Calculated results with some random noise added

* bixbyite Sc₂O₃, Al–vacancy complex (Al(Sc)–v(Sc)): approximate HSE06 (remark: the host may rearrange around Al_Sc–v_Sc(+2); the host may rearrange around Al_Sc–v_Sc(+1)) transition level ε(2+/1+) measured from the VBM 0.61 eV
* HfZrO₄ (Pc, no. 7), La–W complex (La(Hf)–W(Hf)), ordered alloy structure: approximate HSE06 (remark: some electrons of La_Hf–W_Hf(-4) may be the host's own) transition level ε(2-/4-) measured from the VBM 4.46 eV